Estimates for ideal, clean interfaces

estimated r²SCAN+rVV10 gives orthorhombic Cu₂GeTe₃(010) with a monoclinic NbSe₃(001) overlayer a W_sep of 0.37 J m-2.